These notes report only estimates from a machine-learned model of what the named methods would give, not calculations or measurements. Some random noise has been added.

At the surrogate DFT-r2SCAN level, the segregation energy per dopant atom for substitutional As at an interface site in the Pd (fcc)/SiGe (110) stack (remark: an idealized interface) is -0.3 eV.
Evaluating the relaxed work of separation (cost per unit area of detaching the film, with the impurity on the more favourable face) for Rh (111) in contact with CaCO₃ (10-14) across an interface containing 3.7e14 S atoms per square centimetre (remark: this method failed a lab check: a work of adhesion's change between two substrates) with surrogate r2SCAN+rVV10 gives about 0.47 J/m2.
System: a complex of substitutional phosphorus on the germanium site and substitutional beryllium on the silicon site in zinc-blende GeSi (an ordered alloy); functional: surrogate DFT-HSE06; E_bind for neutral pair from neutral constituents (positive means attraction): 2.0 eV.
For the Hf_i defect at the Si (001) face beneath a layer of PtGe₂ (remark: an idealized interface), surrogate DFT-r2SCAN gives the solute segregation energy (energy with the dopant at its preferred interface site less that with it in the semiconductor) as -2.9 eV.
For the pair binding energy (neutral defects, positive = bound) of the Hf_{Si}–Znᵢ complex in zinc-blende Si₀.₅Ge₀.₅ (ordered alloy), surrogate DFT-HSE06 yields about 2.71 eV.
For the binding energy (positive if they attract) (between neutral defects) for Te on O's site next to interstitial B in theta-Al2O3 (C2/m), the surrogate DFT-HSE06 value is about -0.5 eV.
As for a defect pair of Au replacing Zn and Sb replacing Zn (AuZn–SbZn) in B4 zinc monoxide, the complex binding energy for neutral defects (energy cost of separating the pair) with surrogate DFT-HSE06 comes out at about 2.8 eV.
Method: surrogate DFT-HSE06; property: binding energy (positive if they attract) (between neutral defects); structure: In on Hf's site next to Si on O's site in HfO2 (Pca21); value: 2.43 eV.
Modelling the Ag–Ni complex (Ag_Ge–Ni_Si) in zinc-blende Si0.5Ge0.5 (F-43m, cubic, chemically ordered alloy) with surrogate DFT-HSE06, one finds that the binding energy Eb (positive means attraction) for neutral pair from neutral constituents is 0.5 eV.
Modelling the vacancy-centred S2SiV cluster in diamond-cubic germanium with surrogate DFT-HSE06, one finds that the total binding energy (energy released on assembling the neutral cluster from isolated neutral defects) is 4.3 eV.
The predicted relaxed work of adhesion for Pt (001) on tetragonal zirconia-type ZrO₂ (001) with an amount of Mg equivalent to 1.00 ML between them (remark: not checked against measurements), using surrogate DFT-r2SCAN, is 1.1 J/m2.
The interface segregation energy (lowest-energy interface site minus semiconductor bulk site) that surrogate DFT-r2SCAN assigns to a single P atom replacing Si at the SiGe (110) face beneath a layer of CoSi (FeSi type) (remark: an idealized interface) is -1.3 eV.
The table lists the surrogate DFT-r2SCAN bulk-to-interface segregation energy for an interface between PdSn₃ and SiGe (001) containing an extra Ag atom between lattice sites (remark: an idealized interface) as -2.3 eV.
